Machine-learning estimates, not calculations

| crystal | theory | remark | work of separation [J/m²] |
|---|---|---|---|
| Pbam Ca₂SnO₄(010)/Fm-3m Tl₂PtCl₆(111) | ML-estimated r²SCAN+rVV10 | - | 0.73 |
| F-43m CuI(100)/P6₃/mmc MgMoN₂(10-12) | ML-estimated r²SCAN+rVV10 | - | 0.8 |
| I4/mmm Bi₂O₂Te(101)/Cmcm MgTi₂O₅(001) | ML-estimated r²SCAN+rVV10 | - | 0.57 |
| P-3m1 PtSe₂(0001)/P4₂/mnm TaO₂(101) | ML-estimated r²SCAN+rVV10 | - | 0.8 |
| I-4 ZnAl₂Te₄(100)/P4/nmm PrOI(001) | ML-estimated r²SCAN+rVV10 | - | 0.16 |
| P-3m1 Ta₂C(0001)/P-3m1 Ag₂F(01-11) | ML-estimated r²SCAN+rVV10 | - | 3.21 |
| P6₃/mmc Ho(0001)/Imma MgB₇(001) | ML-estimated r²SCAN+rVV10 | this method failed a lab check: work of separation | 3.66 |
| Pm-3m TbZn(111)/Cmc2₁ Al₄CO₄(110) | ML-estimated r²SCAN+rVV10 | this method failed a lab check: work of separation | 2.19 |
| P6₃/mmc Zr₂InN(0001)/Im-3m Mo(111) | ML-estimated r²SCAN+rVV10 | - | 3.91 |
| Fm-3m NbN(100)/P-3m1 AgScSe₂(10-12) | ML-estimated r²SCAN+rVV10 | this method failed a lab check: work of separation | 1.24 |
| Ba(110)–Ti-terminated Ti₂AlC(0001) interface | ML-estimated r²SCAN+rVV10 | this method has passed no lab check, and failed one on pairs that react | 1.8 |
| Fm-3m Co(111)/I4₁md NbAs(001) | ML-estimated r²SCAN+rVV10 | - | 4.42 |
| P4/mmm CoPt(101)/Pm-3n W(111) | ML-estimated r²SCAN+rVV10 | - | 4.97 |
| I4/m Nb5Se4(100) on P-3m1 PdTe2(0001) | ML-estimated r²SCAN+rVV10 | - | 0.41 |
| R-3m RbDyO₂(10-14)/C222₁ Y₃TaO₇(100) | ML-estimated r²SCAN+rVV10 | - | 1.32 |
| P2₁/c TaON(100)/Cmcm InPO₄(011) | ML-estimated r²SCAN+rVV10 | - | 1.66 |
| Al(001) on MoC(10−11) (tungsten carbide structure) | ML-estimated r²SCAN+rVV10 | this method has passed no lab check, and failed one on pairs that react | 3.36 |
| R-3 Mo₃Te₄(01-12)/Fd-3m Ge(111) | ML-estimated r²SCAN+rVV10 | this method failed a lab check: work of separation | 0.84 |
| P6₃22 Ni₃N(0001)/Pm-3m TmTl(111) | ML-estimated r²SCAN+rVV10 | - | 3.29 |
| R-3m Y2C(0001) on Pm-3n Nb3Au(100) | ML-estimated r²SCAN+rVV10 | - | 2.89 |
| P6₃/mmc Pt₂B(10-10)/Pnma MoO₃(100) | ML-estimated r²SCAN+rVV10 | this method failed a lab check: work of separation | 1.61 |
| P4₁2₁2 Ti₅Si₄(101)/Fm-3m NaH(100) | ML-estimated r²SCAN+rVV10 | this method failed a lab check: work of separation | 0.88 |
| R-3m Bi(0001)/Fm-3m PbTe(111) | ML-estimated r²SCAN+rVV10 | this method failed a lab check: work of separation | 0.43 |
| Pm-3m YPd₃(111)/Fm-3m Ca(111) | ML-estimated r²SCAN+rVV10 | - | 2.21 |